{"formula": "ordered Mg0.75Zn0.25O", "sg": "P-43m", "case": "Pm-for-Mg substitution, in the growth that favours it most", "xc": "ML-r2SCAN with HSE06 band edges", "remark": "further charges may be stable", "formation energy (EF = Eg/2) [eV]": 0.39}
{"formula": "(103) AgBiZrS4 surface", "sg": "Imma", "xc": "an ML model of the study of adsorption in HSE06+D4 (starting from r2SCAN+rVV10's structures)", "O adsorption energy (HSE06+D4) [eV]": 1.37}
{"formula": "orthorhombic AgCuS(010) covered by trigonal MgI2(0001)", "xc": "ML-r2SCAN+rVV10 with HSE06 band edges", "VBM of MgI2 relative to AgCuS [eV]": -1.04}
{"formula": "ZrOs2 on α-Ga2O3(0001)", "xc": "ML-DFT (r2SCAN)", "areal energy density of the interface [J/m²]": -1.75}
{"formula": "Ca4BeSi10O25", "sg": "P2/c", "xc": "ML-DFT (r2SCAN)", "high-frequency dielectric constant ε∞ (r2SCAN)": 2.56}
{"formula": "Sn(100)/Si-ended La2SiO5(010) interface", "xc": "ML-r2SCAN+rVV10 with HSE06 band edges", "electron barrier height [eV]": 2.24}
{"formula": "Al0.5625Ga0.4375Sb/AlAs on GaSb(001)", "xc": "ML-HSE06 + SOC", "remark": "this method failed a lab check", "CBM of AlAs relative to Al0.5625Ga0.4375Sb [eV]": -0.60}
{"formula": "antimony(III) telluride (Sb2Te3)", "sg": "R-3m", "case": "N-for-Te substitution", "xc": "ML-hybrid DFT (HSE06)", "remark": "further charges may be stable", "(0/1-) CTL above the VBM [eV]": 0.00}